Estimates, from a fitted model

For each compound: ML-estimated band-gap energy [electron-volts]; ML-estimated Young's modulus [GPa]; ML-estimated energy of formation [eV/atom]; ML-estimated atomic volume [Å³]; ML-estimated highest phonon frequency [cm⁻¹]
Cs3 Ge3 Lu1 O9 = 5.00, 72, -2.36, 18.34, 880
Li1 Rb3 S8 W2 (space group P$\bar{3}$m1, No. 164) = 2.43, 18.9, -1.05, 28.1, 530
Mn2 S7 Tl2 = 1.60, 43.0, -0.49, 22.8, 430
Rb1.54Cu0.67Ti7.33O16 = 2.40, 154, -3.08, 12.48, 930
Ag$_{1.8}$Na$_{0.2}$Se (space group P2$_{1}$2$_{1}$2$_{1}$, No. 19) = 0.53, 35.1, -0.24, 21.2, 220
B1 Gd3 O9 S2 Ta2 = 2.85, 140, -3.11, 14.23, 1100
Zr$_{0.25}$Hf$_{0.75}$O$_{2}$ = 5.29, 262, -3.87, 11.49, 780
K4IrRuO6 = 0.62, 64, -1.48, 15.87, 680
F2 Na2 O6 Te2 Zr1 = 4.06, 61, -2.29, 14.95, 780
Cd2Si2AsP3 = 2.07, 101, -0.26, 21.6, 490
AgAl0.91Ga0.09Te2 (space group I-42d) = 2.11, 46.2, -0.42, 29.6, 320
BiCo0.95Zn0.05O3 (space group P4mm) = 1.85, 101, -1.27, 13.02, 670
CsGa0.8In0.2Te2 = 1.72, 20.1, -0.86, 39.8, 230
Hg$_{0.75}$Ba$_{0.25}$Te = 0.86, 37.1, -0.61, 33.6, 160
Ge$_{0.9}$Ca$_{0.1}$Se = 1.25, 45.4, -0.42, 24.3, 250
Bi$_{2}$S$_{2.85}$O$_{0.15}$ = 1.20, 51, -0.34, 24.6, 370